Estimates for ideal, clean interfaces

R-3 CaSnF6(01-12) on P63/mmc InSe(0001) / ML-predicted r2SCAN+rVV10 / interfacial work of separation 0.1 J m⁻²